Estimates, from a fitted model

Update: As6Mo4O25Zr2 ML-estimated bulk modulus is 31.8 GPa.
Update: SnH<sub>6</sub>CNF<sub>3</sub> ML-estimated work function is 5.31 eV.